Estimates for ideal, clean interfaces

When the cubic Mg2Ge(110)/cubic FeSi(110) interface is calculated with ML-estimated r2SCAN+rVV10, the work of separation is 2.48 J/m².
When the tetragonal CoPt(100)/rhombohedral YOF(0001) interface is calculated with ML-estimated r2SCAN+rVV10 (remark: this method failed a lab check: work of separation), the work of separation is 0.65 J/m².
When the hexagonal Zr3Al3C5(0001)/cubic HoTl(111) interface is calculated with ML-estimated r2SCAN+rVV10, the work of separation is 2.15 J/m².
When the cubic CuI(100)/stannite Cu2CdGeTe4(001) interface is calculated with ML-estimated r2SCAN+rVV10, the work of separation is 0.77 J/m².